# Output of a DFT surrogate for possibly hypothetical materials

When Cu5GaY6 (space group Cmmm, No. 65) is calculated with ML-r2SCAN, the 33 component of the elastic stiffness tensor in Voigt notation is 119 GPa.

We ran ML-r2SCAN on Ir2ZnZr3 (space group Pmmm, No. 47) and found that its 33 component of the elastic stiffness tensor in Voigt notation is 222 GPa.

When F6Na2PdSn (space group C2/m, No. 12) is calculated with ML-r2SCAN, the 33 component of the elastic stiffness tensor in Voigt notation is 70 GPa.

When Zr4RuPd (space group P4/mcc) is calculated with ML-r2SCAN, the 33 component of the elastic stiffness tensor in Voigt notation is 178 GPa.

When AlBa2Ru (space group R3m, No. 160) is calculated with ML-r2SCAN+rVV10, the 33 component of the elastic stiffness tensor in Voigt notation is 22 GPa.

When Ga4In3Zn2 (space group C2/m, No. 12) is calculated with ML-r2SCAN, the 33 component of the elastic stiffness tensor in Voigt notation is 68 GPa.

When AgBaSn (space group Imm2, No. 44) is calculated with ML-r2SCAN, the 33 component of the elastic stiffness tensor in Voigt notation is 66 GPa.

When Ga2HfPd4Ti (space group P-6m2, No. 187) is calculated with ML-r2SCAN, the 33 component of the elastic stiffness tensor in Voigt notation is 251 GPa.

We ran ML-r2SCAN on Ho3Pt2 (space group R-3) and found that its 33 component of the elastic stiffness tensor in Voigt notation is 119 GPa.

When Fe5Au7 (space group Cmmm) is calculated with ML-r2SCAN, the 33 component of the elastic stiffness tensor in Voigt notation is 198 GPa.

We ran ML-r2SCAN on AuSb4Sn6Tb2 (space group R-3m, No. 166) and found that its 33 component of the elastic stiffness tensor in Voigt notation is 92 GPa.

We ran ML-r2SCAN on Sc2TaN3 (space group Immm) and found that its 33 component of the elastic stiffness tensor in Voigt notation is 522 GPa.

When C4Ca2NaRu (space group C2/m, No. 12) is calculated with ML-r2SCAN, the 33 component of the elastic stiffness tensor in Voigt notation is 144 GPa.

We ran ML-r2SCAN on Mg5SiY6 (space group Cmmm, No. 65) and found that its 33 component of the elastic stiffness tensor in Voigt notation is 68 GPa.

We ran ML-r2SCAN on As2C3N3Ti8 (space group P-3m1, No. 164) and found that its 33 component of the elastic stiffness tensor in Voigt notation is 406 GPa.

We ran ML-r2SCAN+U on Be2O8P2V (space group P21/c, No. 14) and found that its 33 component of the elastic stiffness tensor in Voigt notation is 177 GPa.

We ran ML-r2SCAN on Al4In7Zn (space group P42/mbc, No. 135) and found that its 33 component of the elastic stiffness tensor in Voigt notation is 68 GPa.

We ran ML-r2SCAN on Al5In5As2P2S6N2 (space group P-1) and found that its 33 component of the elastic stiffness tensor in Voigt notation is 94 GPa.

When In19Mg6Pt6Sn2Sr3 (space group P2/m, No. 10) is calculated with ML-r2SCAN, the 33 component of the elastic stiffness tensor in Voigt notation is 92 GPa.

When Sb3Sr5 (space group P63/mcm, No. 193) is calculated with ML-r2SCAN+rVV10, the 33 component of the elastic stiffness tensor in Voigt notation is 50 GPa.

We ran ML-r2SCAN on AgCaPt (space group Imma, No. 74) and found that its 33 component of the elastic stiffness tensor in Voigt notation is 148 GPa.

We ran ML-r2SCAN+rVV10 on CGa3Te4Y8 (space group R-3m, No. 166) and found that its 33 component of the elastic stiffness tensor in Voigt notation is 101 GPa.

When Y16ZrMn8Al2C9 (space group P4/mmm) is calculated with ML-r2SCAN, the 33 component of the elastic stiffness tensor in Voigt notation is 171 GPa.

We ran ML-r2SCAN on C3Hf2Zr (space group Immm, No. 71) and found that its 33 component of the elastic stiffness tensor in Voigt notation is 501 GPa.